| formula | space group | theory | average sound velocity [km/s] |
|---|---|---|---|
| SrMn2O4 | I41/a | ML-r2SCAN | 3.39 |
| YIr2Zn7 | I4/mmm | ML-r2SCAN | 2.30 |
| ordered ReSe1.5S1.5 | P21/m | ML-r2SCAN+rVV10 | 2.09 |
| C10H8CrO6 | C2/c | ML-r2SCAN+rVV10 | 2.06 |